Estimated by a model fitted to DFT

Within ML-r2SCAN+rVV10, Pnma IrGe (011) on a P2₁/m ZrSe₃ (001) substrate (remark: this method failed a lab check: work of separation) is found to have a W_sep of 0.75 J m⁻².
Within ML-r2SCAN+rVV10, Im-3m Li(110) on P4132 Mo3Al2C(110) is found to have a W_sep of 2.52 J m⁻².
Within ML-r2SCAN+rVV10, P6̄2m TaN (112̄0) on a Pm3̄m TaIr₃ (110) substrate is found to have a W_sep of 3.36 J m⁻².
Within ML-r2SCAN+rVV10, P6₃/mmc Ti₂GaC (0001) on a Fd3̄m LaPt₂ (111) substrate is found to have a W_sep of 3.43 J m⁻².
Within ML-r2SCAN+rVV10, Pm3̄m TbMg (100) on an I4₁/amd Mg₂NF (001) substrate (remark: this method failed a lab check: work of separation) is found to have a W_sep of 1.54 J m⁻².
Within ML-r2SCAN+rVV10, Fm-3m ThGe(100) on Pmmn TaNi3(010) is found to have a W_sep of 4.32 J m⁻².
Within ML-r2SCAN+rVV10, I-42d CuGaS2(101) on C2/c MgGeO3(11-1) is found to have a W_sep of 0.61 J m⁻².
Within ML-r2SCAN+rVV10, Pmmn Cu₃Ge (001) on a Fd3̄m Ge (110) substrate (remark: this method failed a lab check: work of separation) is found to have a W_sep of 1.86 J m⁻².
Pm3̄m Ti₃AlN (110) on a P4/mmm Ba₂Nb₅O₉ (001) substrate was studied in ML-r2SCAN+rVV10, where its W_sep equals 3.16 J m⁻².
Within ML-r2SCAN+rVV10, P6/mmm SrAg5(11-21) on Pnma SrCaSn(100) (remark: this method failed a lab check: work of separation) is found to have a W_sep of 1.24 J m⁻².
Within ML-r2SCAN+rVV10, Pm-3m TbHg(111) on Pm-3m Sc3InN(110) is found to have a W_sep of 2.47 J m⁻².
Within ML-r2SCAN+rVV10, Pm-3m YPt3(100) on Pm-3m MgAu(100) is found to have a W_sep of 3.84 J m⁻².
Within ML-r2SCAN+rVV10, Im3̄m Cr (111) on a P3̄m1 SnS₂ (0001) substrate (remark: this method failed a lab check: work of separation) is found to have a W_sep of 3.58 J m⁻².
Fm3̄m NdSe (100) on a Pm3̄m ThRh₃ (111) substrate was studied in ML-r2SCAN+rVV10, where its W_sep equals 2.29 J m⁻².
Within ML-r2SCAN+rVV10, Fd3̄m LaNi₂ (100) on a Pm3̄m HoTl (100) substrate is found to have a W_sep of 2.85 J m⁻².
P6₃/mmc Zr (101̄1) on a P6̄2m TaN (101̄0) substrate was studied in ML-r2SCAN+rVV10, where its W_sep equals 5.24 J m⁻².